ML-r²SCAN predicts that a (102) slab of Pt2SnVSe6 (P2, No. 3) has a work function of 5.17 eV.
ML-r²SCAN+rVV10 predicts that a (131) slab of Hf2ZrSn (Cmcm, No. 63) has a work function of 4.15 eV.
ML-r²SCAN+rVV10 predicts that the (001) surface of ZrTiCu4 (P4/mmm) has a work function of 4.76 eV.
ML-r²SCAN gives a (01-11) slab of YInGeS (P3, No. 143) a work function of 4.00 eV.
ML-r²SCAN+rVV10 predicts that the (11-20) surface of Th5CoSb3 (P63/mcm) has a work function of 3.65 eV.
ML-rev-vdW-DF2 predicts that the (100) surface of Ba5Pd4S (P-4m2) has a work function of 2.50 eV.
ML-r²SCAN predicts that a (112) slab of YPt3 (Cmcm, No. 63) has a work function of 4.30 eV.
ML-r²SCAN gives the (210) surface of Nb7Ge (Pm-3) a work function of 3.94 eV.